Learned estimates of DFT results for known or invented materials (not first-principles results)

[ML-DFT-r2SCAN] tetragonal Be13Si2 (beryllium silicide) (space group I4/mcm, tetragonal): B0 = 112 GPa
[ML-DFT-r2SCAN] rhombohedral intermetallic CaZnCu3Pd4 (space group R3m, rhombohedral): B0 = 125 GPa
[ML-DFT-r2SCAN] tetragonal intermetallic WCr3Ir4 (space group I4/mmm, tetragonal): B0 = 257 GPa
[ML-DFT-r2SCAN] Na4Ca2MgSn2N6 (space group C2/m): B0 = 78 GPa
[ML-DFT-r2SCAN] orthorhombic intermetallic TaFeRuPd (space group Pmmm, orthorhombic): B0 = 228 GPa
[ML-DFT-r2SCAN] trigonal RbBa7Ca16Se48 (rubidium barium calcium selenide) (space group P-31m, trigonal): B0 = 35.0 GPa
[ML-DFT-r2SCAN] RhBi (space group P63/mmc): B0 = 130 GPa
[ML-DFT-r2SCAN] tetragonal Rh27Ru6Fe3Al6Hf2 (space group P-42m, tetragonal): B0 = 245 GPa
[ML-DFT-r2SCAN] Sc2Al4PdRhAu2 (space group P4/nmm): B0 = 131 GPa
[ML-r²SCAN+rVV10] Am2As2O7·2H2O (space group P-1): B0 = 63 GPa
[ML-r²SCAN+rVV10] triclinic Er2CTe (space group P1, triclinic): B0 = 85 GPa
[ML-DFT-r2SCAN] V3Si2B2Pt3 (space group R3): B0 = 206 GPa
[ML-DFT-r2SCAN] monoclinic Zn2CdSi3As6 (space group Cm, monoclinic): B0 = 74 GPa
[ML-DFT-r2SCAN] hexagonal intermetallic Y10RuAg3 (space group P63/mmc, hexagonal): B0 = 53 GPa
[ML-DFT-r2SCAN] hexagonal intermetallic BaPdPtCu3 (space group P-6m2, hexagonal): B0 = 106 GPa
[ML-DFT-r2SCAN] trigonal Sr6P6Ir3Pt (space group P-3, trigonal): B0 = 80 GPa
[ML-DFT-r2SCAN] cubic KSbO3 (space group Pm-3m, cubic): B0 = 163 GPa
[ML-DFT-r2SCAN] trigonal In2RuO5 (indium ruthenium oxide) (space group P-3c1, trigonal): B0 = 189 GPa
[ML-r²SCAN+rVV10] cubic In2Ga4Fe2O (indium gallium iron oxide) (space group Fm-3m, cubic): B0 = 91 GPa
[ML-DFT-r2SCAN] orthorhombic Na2La3Sc3S8 (sodium lanthanum scandium sulfide) (space group Pmma, orthorhombic): B0 = 71 GPa
[ML-DFT-r2SCAN] tetragonal Nb4TaBaRbO9 (space group P4mm, tetragonal): B0 = 196 GPa
[ML-r²SCAN+rVV10] monoclinic CsRb3Cd4H24Ir4 (space group C2/c, monoclinic): B0 = 23.4 GPa
[ML-DFT-r2SCAN] rhombohedral Y4GaTe2 (yttrium gallium telluride) (space group R-3m, rhombohedral): B0 = 57 GPa
[ML-r²SCAN+rVV10] Ba4SbPo2Br (space group I4/mmm): B0 = 27.8 GPa